# Approximate values from a learned model for possibly hypothetical materials

rhombohedral barium perchlorate (Ba(ClO4)2) [R3m] was studied in ML-DFT (r2SCAN), where its hole mass equals 9.9 m_e.

Within ML-DFT (r2SCAN), Sn(AsO4)F [Pnma] is found to have a hole mass of 4.0 m_e.

Within ML-r2SCAN+rVV10, averaged at 300 K, triclinic AcAlTeO6 [P1] is found to have a mean hole mass of 4.6 mₑ.

Ba3Ge4Se [I4/mcm] was studied in ML-r2SCAN+rVV10, where its hole mass equals 0.58 m_e.